- Ag3TaS4 [R3m]: ML-r2SCAN+rVV10 mh* 0.94 m0
- KAgSiF6 [P312]: ML-DFT-r2SCAN mh* 37 m0
- NaOH·H2O [C2/m, No. 12]: ML-r2SCAN+rVV10 mh* 7.8 m0
- PuBaO4 [Pbcm, No. 57]: ML-r2SCAN+U+rVV10 average hole effective mass 4.8 m0
- In4Y2Pb6O15 [P2/c, No. 13]: ML-r2SCAN+U mh* 1.94 m0
- NaBiZr2O6 [C2/c]: ML-DFT-r2SCAN mh* 3.3 m0
- Ag2VTeAsO7 [P2_1/c, No. 14], carriers: holes: ML-HSE06 with spin-orbit coupling where it matters, averaged at 300 K, over all directions ⟨mh*⟩ (HSE06) 5.6 m0
- zinc phosphide [P-3m1, No. 164]: ML-r2SCAN+rVV10 mh* 0.37 m0
- AgPS3 [C2/c]: ML-r2SCAN+rVV10 mh* 1.78 m0
- Pb3Mn2Sc2S6O4 [P2_1, No. 4]: ML-HSE06 with spin-orbit coupling where it matters, averaged at 300 K, over all directions ⟨mh*⟩ (HSE06) 1.33 m0
- Cd2SICl [Pm-3m, No. 221]: ML-r2SCAN+rVV10 mh* 0.90 m0
- Co5Ca5O14 [Cmc2_1, No. 36]: ML-r2SCAN+U mh* 14.8 m0
- S12H22F3OP [Cc, No. 9]: ML-r2SCAN+rVV10 mh* 13.6 m0
- Nb2SrNa2O7 [I4/mmm, No. 139]: ML-r2SCAN+rVV10 mh* 2.90 m0
- Ga2CuAgSe4 [I-42m, No. 121]: ML-HSE06 with spin–orbit coupling mh* 0.66 m0
- barium tetrafluoroborate [Fddd, No. 70]: ML-DFT-r2SCAN mh* 14.8 m0
- HgAg2GeS11 [Pca2_1, No. 29]: ML-r2SCAN+rVV10 mh* 2.04 m0
- Mg2LuMoO6 [P1]: ML-r2SCAN+U mh* 8.9 m0
- Sr4InCN5 [P2_1/c, No. 14]: ML-DFT-r2SCAN mh* 3.24 m0
- Mg6SeS5 [C2/m, No. 12]: ML-DFT-r2SCAN mh* 1.01 m0
- Ta4Ba3O12F2 [R-3m, No. 166]: ML-DFT-r2SCAN mh* 3.06 m0
- NdAs5O14 [P2_12_12_1, No. 19]: ML-DFT-r2SCAN mh* 14.4 m0
- Zn3V2EuNa4Cl15 [P1, No. 1]: ML-r2SCAN+rVV10 mh* 37 m0
- germanium carbide [F-43m, No. 216]: ML-DFT-r2SCAN mh* 0.59 m0
- SnInF4 [P-3m1]: ML-r2SCAN+U mh* 2.13 m0
- NaTiH2As2O8 [C2/c, No. 15]: ML-r2SCAN+U mh* 14.6 m0
- AgGdSe2 [P4_12_12, No. 92]: ML-DFT-r2SCAN mh* 0.77 m0
- PaRb2F7 [C2/c, No. 15]: ML-DFT-r2SCAN mh* 19.0 m0
- Fe2Ti2O7 [P-1]: ML-r2SCAN+U mh* 6.1 m0
- RhCsF6 [R-3, No. 148]: ML-DFT-r2SCAN mh* 34 m0
- HgTl2SiSe4 [I-42m, No. 121]: ML-DFT-r2SCAN mh* 0.66 m0
- K3As3PuS8 [R-3m, No. 166]: ML-r2SCAN+rVV10 mh* 1.69 m0